Estimates for ideal, clean interfaces

At the estimated r²SCAN+rVV10 level, Ni₃Sn₄(001) [C2/m] grown on WN(101̄2) [P6̄m2] shows a work of interfacial separation of 3.61 J/m².

At the estimated r²SCAN+rVV10 level, NbGe₂(101̄0) [P6₂22] grown on CaO(100) [Fm3̄m] (remark: this method failed a lab check: work of separation) shows a work of interfacial separation of 1.34 J/m².

At the estimated r²SCAN+rVV10 level, P2/c ScTaO4(010) on R-3m SrZrN2(10-14) shows a work of interfacial separation of 1.22 J/m².

According to estimated r²SCAN+rVV10, Nb₃Se₄(101̄0) [P6₃/m] grown on TiW(100) [Fd3̄m] [bcc (100)] has a work of interfacial separation of 2.24 J/m².